Learned estimates of DFT results for materials that may not exist (not first-principles results).

* (011)-oriented Ba8GaBiP4 surface (space group #5): ML-r2SCAN+rVV10 surface formation energy 0.6 J/m²
* (210)-oriented V3Sb surface (space group #223): ML-DFT-r2SCAN surface formation energy 2.2 J/m²
* (210)-oriented MgAg5Au4 surface (space group #221): ML-DFT-r2SCAN surface formation energy 1.1 J/m²
* (110)-oriented Mg3MoN4 surface (space group #2): ML-DFT-r2SCAN surface formation energy 1.1 J/m²
* (110)-oriented Pd12AgSn3 surface (space group #12): ML-DFT-r2SCAN surface formation energy 1.5 J/m²
* (210)-oriented Ta4NiB surface (space group #124): ML-DFT-r2SCAN surface formation energy 3.1 J/m²
* TaAl2V2BiO12 (space group P42nm), (101) surface: ML-DFT-r2SCAN surface formation energy 0.8 J/m²
* Li6Ca3MgP2N8 (space group Pm), (10-1) surface: ML-DFT-r2SCAN surface formation energy 1.0 J/m²
* Tl4Te3Se3 (space group R3m), (10-14) surface: ML-r2SCAN+D4 surface formation energy 0.3 J/m²
* (10-3)-oriented ordered Sn0.75Ge0.25S surface (space group #6): ML-r2SCAN+rVV10 surface formation energy 0.4 J/m²
* (114)-oriented Fe5Co9B13Rh9 surface (space group #139): ML-DFT-PBEsol surface formation energy 2.6 J/m²
* (210)-oriented BaSrW2O8 surface (space group #82): ML-DFT-r2SCAN surface formation energy 0.6 J/m²